Nb₃Te(110)/Pd₃P₂S₈(0001) interface by ML-r2SCAN+rVV10 with HSE06 band edges (remark: this method failed a lab check) -> φBn 0.99 eV
orthorhombic BMg₂GaO₅ (Cmcm) by ML-r²SCAN -> predicted Eg 4.47 eV